A fitted model's guesses for known or invented materials (not calculations)

Q: What does ML-r2SCAN+U and HSE06 give for Nd2TiCrNiO9 in F-43m?
A: The maximum shear piezoelectric coefficient d is 11.0 pC/N.

Task: estimate the ML-r2SCAN+rVV10 with HSE06 band edges result for a fcc Ag(100)/hexagonal PbI₂(0001) [4H polytype] Schottky contact (remark: this method failed a lab check).
Answer: p-type Schottky barrier 2.66 eV